Estimates for ideal, clean interfaces

According to ML-estimated r2SCAN+rVV10, Im-3m W(110) on P2/c ScTaO4(110) (remark: this method failed a lab check: work of separation) has a work of separation of 1.41 J/m².

According to ML-estimated r2SCAN+rVV10, LiPd(0001) with a tantalum hemicarbide (0001) overlayer has a work of separation of 4.39 J/m².

According to ML-estimated r2SCAN+rVV10, Pm-3m RuAl(100) on F-43m DyNiSb(100) (remark: this method failed a lab check: work of separation) has a work of separation of 3.69 J/m².

At the ML-estimated r2SCAN+rVV10 level, technetium(10-10) with a Ti5Al2C3(0001) overlayer shows a work of separation of 5.18 J/m².

According to ML-estimated r2SCAN+rVV10, Hf5Te4(110) with an Ir3Si(001) overlayer has a work of separation of 2.89 J/m².

According to ML-estimated r2SCAN+rVV10, Sr2ZnN2(110) with an iridium(110) overlayer (remark: this method failed a lab check: work of separation) has a work of separation of 2.37 J/m².

According to ML-estimated r2SCAN+rVV10, Bi2GeO5(110) with a Ru4Si3(001) overlayer (remark: this method failed a lab check: work of separation) has a work of separation of 1.84 J/m².

According to ML-estimated r2SCAN+rVV10, P4/mmm NbRu(101) on C2/m NbAs2(10-1) has a work of separation of 2.69 J/m².